Estimated by a model fitted to DFT

At the estimated r2SCAN+rVV10 level, β-W(100) deposited on β-TeO3(01-12) (remark: this method failed a lab check: work of separation) shows a work of separation of 7.13 J/m². At the estimated r2SCAN+rVV10 level, tetragonal Hf5Te4(110) deposited on cubic Fe(110) shows a work of separation of 2.17 J/m². At the estimated r2SCAN+rVV10 level, Ni(111) in contact with MgWO4(−111) (remark: this method failed a lab check: a work of adhesion's change between two substrates) shows a work of separation of 1.1 J/m². At the estimated r2SCAN+rVV10 level, F-43m NiMnSb(110) on Fd-3m YRh2(110) shows a work of separation of 3.17 J/m². At the estimated r2SCAN+rVV10 level, Fm-3m Co2MnGe(110) on Fm-3m Mg2Si(110) (remark: this method failed a lab check: work of separation) shows a work of separation of 2.4 J/m². According to estimated r2SCAN+rVV10, cubic TiRu(111) deposited on hexagonal Pm(0001) has a work of separation of 3.57 J/m². According to estimated r2SCAN+rVV10, Au(111) in contact with BeO(10−10) (remark: this method failed a lab check: a work of adhesion's change between two substrates) has a work of separation of 0.58 J/m². At the estimated r2SCAN+rVV10 level, fcc Cu(110) deposited on L10 NbIr(101) shows a work of separation of 3.64 J/m².